Estimates for ideal, clean interfaces

{"compound": "La(111) on WSi2(001) (molybdenum disilicide structure)", "method": "ML-r2SCAN+rVV10", "remark": "this method has passed no lab check, and failed one on pairs that react", "interface separation energy [J/m2]": 3.44}
{"compound": "ScPt3 (110) on Pt (111)", "method": "ML-r2SCAN+rVV10", "work of separation per unit area [J/m2]": 3.93}
{"compound": "BaWO4 (001) on Ar (100)", "method": "ML-r2SCAN+rVV10", "work of separation per unit area [J/m2]": 0.16}
{"compound": "film of Au (001) on C49-type TiSi2 (111)", "method": "ML-r2SCAN+rVV10", "remark": "this method has passed no lab check, and failed one on pairs that react", "interface separation energy [J/m2]": 2.25}
{"compound": "Pm-3m YbHg(111) on 6H SiC(0001)B", "method": "ML-r2SCAN+rVV10", "remark": "this method failed a lab check: work of separation", "work of separation per unit area [J/m2]": 2.78}
{"compound": "β-Co (111) on MnPt (001)", "method": "ML-r2SCAN+rVV10", "work of separation per unit area [J/m2]": 4.44}
{"compound": "Al (111) on CoGe (001)", "method": "ML-r2SCAN+rVV10", "work of separation per unit area [J/m2]": 3.44}
{"compound": "P6/mmm YCu5(0001) on P63mc CdSe(0001)B", "method": "ML-r2SCAN+rVV10", "remark": "this method failed a lab check: work of separation", "work of separation per unit area [J/m2]": 2}
{"compound": "Nb3Pt (110) on CuSe2 (010)", "method": "ML-r2SCAN+rVV10", "work of separation per unit area [J/m2]": 3.89}
{"compound": "PrH2 (111) on BaPdS2 (010)", "method": "ML-r2SCAN+rVV10", "remark": "this method failed a lab check: work of separation", "work of separation per unit area [J/m2]": 0.97}
{"compound": "CoAl (100) on Ni2Si (100)", "method": "ML-r2SCAN+rVV10", "work of separation per unit area [J/m2]": 5.24}
{"compound": "P6222 NbSi2(10-10) on Pm-3m CsAu(110)", "method": "ML-r2SCAN+rVV10", "remark": "this method failed a lab check: work of separation", "work of separation per unit area [J/m2]": 1.18}